Machine-learning estimates for known or invented materials (not simulated directly):

## Fe2AlVO6 [P-4]
ML-r2SCAN+U results
electron effective mass: 5 mₑ

## 2L-MnPS4
ML-r2SCAN+rVV10 results
remark: this method failed a lab check
work of separation: 0.26 J m⁻²

## amorphous Sn0.53Ge0.38Zr0.09O2
ML-r2SCAN+rVV10 results
remark: a learned potential made the glass
Young's modulus E: 102 GPa

## hexagonal CaIn2P2(0001) with a hexagonal TaSi2(10-10) overlayer, coincidence cell 2
ML-r2SCAN+rVV10 results
remark: this method failed a lab check
work of separation: 2.3 J m⁻²